Estimated by a model fitted to DFT

1. trigonal SnS₂(0001) on top of orthorhombic SrV₂O₆(001): ML-estimated r²SCAN+rVV10 W_sep 0.2 J/m2
2. trigonal Ta₂C(0001) on top of cubic LaZn(110): ML-estimated r²SCAN+rVV10 W_sep 3.1 J/m2
3. Cu(111) on BaWO4(001) (scheelite structure): ML-estimated r²SCAN+rVV10 (remark: this method failed a lab check: a work of adhesion's change between two substrates) W_sep 0.6 J/m2
4. B2 NdCd(110) on top of cubic LuMg(110): ML-estimated r²SCAN+rVV10 W_sep 2.2 J/m2